Values estimated by a neural network

Au<sub>3</sub>CaIn<sub>3</sub> in Pmmn, No. 59 / ML-DFT (r2SCAN) / bulk modulus 76 GPa
Zr5Nb35CdSi14Ge2Sb7 in I4/mcm / ML-DFT (r2SCAN) / bulk modulus 172 GPa